# Output of a DFT surrogate for real and hypothetical materials

When rhombohedral Cs<sub>2</sub>Te<sub>4</sub>Pt<sub>9</sub>Rh<sub>3</sub> [R3] is calculated with ML-r2SCAN+rVV10, the K<sub>0</sub> is 70 GPa.